Surrogate-model predictions

compound & system & functional & migration barrier [eV] \\
\hline
wurtzite beryllium oxide & molybdenum–vacancy pair moving on the beryllium sublattice, q=-1 & surrogate HSE06 & 2.52 \\
cuprite copper(I) oxide & interstitial palladium ($\mathrm{Pd_{i}}$) diffusion, q=+3 & estimated HSE06 & 0.88 \\
ordered crystalline IGZO & interstitial titanium ($\mathrm{Ti_{i}}$) diffusion, q=+1 & estimated r2SCAN & 0.98 \\
zinc blende aluminum arsenide & nitrogen–vacancy pair moving on the arsenic sublattice, q=+1 & surrogate r2SCAN & 2.67 \\
4H-silicon carbide & barium–vacancy pair moving on the carbon sublattice, q=+2 & ML-HSE06 & 5.31 \\
rutile titanium dioxide & fluorine–vacancy pair moving on the oxygen sublattice, q=+1 & ML-HSE06 & 2.01 \\
zinc blende ZnS & silicon–vacancy pair moving on the sulfur sublattice, q=-2 & ML-predicted r2SCAN & 2.75 \\
fcc platinum & palladium–vacancy pair moving on the platinum sublattice & surrogate r2SCAN & 1.38 \\